According to ML-r²SCAN on a learned potential's paths, tungsten vacancy diffusion in Li₄W₃O₈ [R3m] (ion charge: 2, path: the easiest) has a barrier height for migration of 2.13 eV.
At the ML-DD-RSH-CAM with spin-orbit coupling level, Sc₃InSe₆ [P-6m2] shows a predicted E_g of 1.39 eV.
At the ML-PBEsol level, ZnTaN₂ [Fd-3m] shows a predicted E_g of 0.00 eV.
At the ML-r²SCAN level, Pa₂ZnGeSe₂O₅ [P4/nmm] shows an effective mass of electrons of 3.6 m_e.
According to ML-r²SCAN, Ba₉GaSb₃As₄ [P4₂/mmc] (temperature: 300) has a lattice contribution to the thermal conductivity at room temperature (directional average, single isotope per element, r2SCAN + BTE) of 0.77 W/(m K).
At the ML-r²SCAN level, a largely disordered Y/amorphous ZrO₂ gate stack, with 4.5 interfacial O atoms per nm² (remark: a learned potential made the glass) shows an ideal work of separation with unrelaxed surfaces of 5.05 J/m^2.
According to ML-r²SCAN+rVV10, KNaSi₂O₅ [P-1] has an effective mass of electrons of 0.49 m_e.
At the ML-HSE06+SOC level, GaAs/Al0.125In0.875As0.8125Sb0.1875 on AlAs(001) (remark: this method failed a lab check) shows a valence band discontinuity ΔE_v (positive if higher in the first layer) of -0.50 eV.
At the ML-r²SCAN level, MgPd₃Ni₂ [P4/mmm] shows a predicted E_g of 0.00 eV.
At the ML-r²SCAN+rVV10 level, double-layer Pd₃Se₂ (remark: this method failed a lab check) shows a work of separation of 0.535 J/m^2.
According to ML-r²SCAN with HSE06 band edges, the Ta₂Ni/ZnO(10-10) interface (remark: this method failed a lab check) has an electron injection barrier of -0.25 eV.
At the ML-r²SCAN level, Zr(TiN₂)₂ [P-3m1] shows an electronic dielectric permittivity ε_el (r2SCAN meta-GGA) of 12.4.
According to ML-r²SCAN+D4, Nd6N4S2Cl2 [P42/m] (remark: 4f levels left out) has a predicted E_g of 1.78 eV.
At the ML-r²SCAN+rVV10 with HSE06 band edges level, the LiGa(110) (Fd-3m)/LaGaO₃(001) (Pnma) interface (remark: this method failed a lab check) shows an electron injection barrier of 1.69 eV.
At the ML-r²SCAN level, ZnZrN₂ [I-42d] shows an optical dielectric constant of 6.74.
At the ML model of a dielectric-dependent hybrid+SOC level, an AgNbO₃/Sr₀.₅Ca₀.₅HfO₃ heterostructure grown on KTaO₃(001) (remark: this method failed a lab check) shows a valence band discontinuity ΔE_v (positive if higher in the first layer) of 1.22 eV.
At the ML-r²SCAN level, iron in platinum at 600 K shows a free energy of solute segregation to grain boundaries of 0.08 eV.
At the ML-HSE06 level, CuSb4 [I-42m] shows a predicted E_g of 0.00 eV.
At the ML-r²SCAN+rVV10 with HSE06 band edges level, CoAl(110) on WO3(001) (monoclinic tungsten trioxide structure) shows an electron injection barrier of 0.10 eV.
At the ML-r²SCAN level, LiSi₂N₃ [Imm2] shows a bulk modulus of 176 GPa.
According to ML-RPBE, the (011) surface of Pu4C2Cl5 [Immm] has a C adsorption energy (RPBE) of 3.57 eV.
At the ML-r²SCAN level, RbSnF5 [C2/c] (remark: without LO-TO splitting) shows a highest optical phonon frequency at Γ of 618 cm⁻¹.
According to ML-r²SCAN+rVV10, BNH glass (atomic ratio B:N:H = 73:9:18, 2.088 g/cc) (remark: a learned potential made the glass) has a Young modulus of 240 GPa.
According to ML-r²SCAN+rVV10, Fd-3m Ge(110) on P42/mnm MgF2(110) (remark: this method failed a lab check) has a work of separation of 0.43 J/m^2.
At the ML model of a dielectric-dependent hybrid+SOC level, a Ba₀.₅Ca₀.₅TiO₃/K₀.₅Na₀.₅SbO₃ heterostructure grown on PbSn₀.₅Ti₀.₅O₃(001) (remark: this method failed a lab check) shows a valence band discontinuity ΔE_v (positive if higher in the first layer) of 0.71 eV.
At the ML-r²SCAN+rVV10 level, double-layer ThTe₂Br₂ (remark: this method failed a lab check) shows a work of separation of 0.229 J/m^2.
At the ML-r²SCAN level, Cu₃NiSnBiSbRh₃ [P4mm] shows an intraband plasma frequency of 3.99 eV.
According to ML-r²SCAN, NaBO2 [Pna21] has an electronic dielectric permittivity ε_el (r2SCAN meta-GGA) of 2.63.
According to an ML model of the study of a defect (r²SCAN+rVV10, against HSE06's band edges), interstitial B in Cu2HgSiTe2Se2 [C2] (remark: further charges may be stable) has a ΔH_f of the defect at E_F = E_VBM + E_g/2 in its most favorable growth limit of 3.07 eV.
At the ML-r²SCAN+rVV10 level, cesium tetrathiotungstate (Cs₂WS₄) [Pnma] shows a bulk modulus of 17.3 GPa.
At the ML-r²SCAN level, HfZn₅Cu₂Sn₄Pd [Immm] shows a rigidity modulus of 38.3 GPa.
According to ML-r²SCAN, Ta₂WNb₈ [C2/m] has an intraband plasma frequency of 6.37 eV.